## Ca3AlP3 (Pnma), Si on Al's site
ML-DD-RSH-CAM results
remark: further charges may be stable
E(1+/0) - E_VBM: 1.59 eV

## NdScNi (I4/mmm), neutral Sc vacancy, Sc-rich
ML-DFT (r2SCAN) results
formation enthalpy: 1.82 eV

## CsZnFeF6 (Pnma, no. 62), Mg_i defect, at the defect's most favorable μ limit
ML-r²SCAN with HSE06 band edges results
remark: further charges may be stable
E_form (EF at midgap): 0.58 eV

## amorphous Se76Ge19Ga5
ML-r²SCAN with HSE06's shift results
remark: a learned potential made the glass; this method failed a lab check
predicted optical band gap (Tauc): 1.66 eV

## Hf2Ir2Ge7Si2 (Imm2, no. 44), (100)-oriented surface
ML-DFT (r2SCAN) results
vacuum work function: 4.61 eV

## chalcopyrite MgSnP2, Mg and Sn on each other's sites, charge: 0
ML-DFT (r2SCAN) results
formation energy of a close antisite pair: 1.18 eV

## amorphous Ge33Sb25As22Te20
ML-r²SCAN+rVV10 results
remark: a learned potential made the glass
formation energy E_f: 0.11 eV per atom

## ScPd2In (Fm-3m, no. 225), (110)-oriented surface
ML-RPBE results
adsorption energy of atomic hydrogen at the GGA-RPBE level: -0.25 eV

## CuSiNiGeO6 (P1, no. 1)
ML-hybrid DFT (HSE06) results
ion-clamped dielectric constant: 3.39

## KCdSb2F9 (I-4, no. 82)
ML-DFT (r2SCAN) results
direction-averaged coefficient of linear thermal expansion (CLTE) at room temperature: 25.5 ppm/K

## F-43m BP(111)A on Pmc21 InGaN2(010) [wurtzite (10-10)], fit 2
ML-r²SCAN+rVV10 with HSE06 band edges results
valence band discontinuity ΔEv (positive if higher in BP): 1.08 eV

## Sr3Si4Pd18N8 (P-4m2)
ML-DFT (r2SCAN) results
plasma energy ħω_p (r2SCAN): 2.32 eV

## Ba2Pd4GeBi3 (P-4m2, no. 115)
ML-DFT (r2SCAN) results
ħω_p: 3.98 eV

## BeCu on GaSb(110)
ML-DFT (r2SCAN) results
γ_int: 1.19 J m-2

## Zn0.625Cd0.375Te/GaSb on InSb(110)
ML-HSE06 + SOC results
remark: this method failed a lab check
conduction band discontinuity ΔEc (positive if higher in GaSb): -0.64 eV

## TiGe2 (P6/mmm), Ge migration by the vacancy mechanism, path: the easiest
ML-r²SCAN on a learned potential's paths results
activation energy for migration: 0.21 eV

## C (P63/mmc), dilute Pb solute
ML-r²SCAN+rVV10 results
solution energy E_sol (elemental solute reference): 7.61 eV

## Gd2BiO2(001) (I4/mmm) deposited on SnO2(100) (P42/mnm)
ML-r²SCAN+rVV10 with HSE06 band edges results
remark: this method failed a lab check; 4f levels left out
Schottky barrier Φn: -0.70 eV

## Mn2CrTe3 (Ibam), (321) surface, from the bulk band edges
ML-r²SCAN+rVV10 results
ionisation energy: 5.17 eV

## Sc5Si3 on AlGaAs2(110)
ML-DFT (r2SCAN) results
γ_int: -0.29 J m-2

## Be3CdSe4 (P-43m, no. 215), interstitial Be diffusion, ion charge: 2, path: the easiest
ML-HSE06 on a learned potential's paths results
activation energy for migration: 0.78 eV

## Al3Sc(111) coating on YTaO4(010) (M′-fergusonite structure)
ML-r²SCAN+rVV10 results
remark: this method failed a lab check
work of separation (WoS): 0.77 J m-2

## ScBiO3 (P63cm, no. 185), (21-30)-oriented surface
an ML model of the study of adsorption in HSE06 (starting from r²SCAN's structures) results
E_ads(F) from HSE06: 0.84 eV

## Rb3AcY2S6 (P21/c, no. 14)
ML-r²SCAN+rVV10 results
predicted bandgap: 2.78 eV